Values estimated by a neural network (not first-principles results):

With ML-DFT-r2SCAN, we obtain for AgN₈Na₇O₈Si₈ (space group P1) (300 K) an isotopically pure lattice thermal conductivity of 3.6 W/(m K). With ML-r2SCAN+rVV10, we obtain for HfKLiTe₃ (space group P1̄) a mean lattice thermal conductivity with one isotope of each element at 300 K by the Boltzmann equation in r2SCAN of 1.05 W/(m K).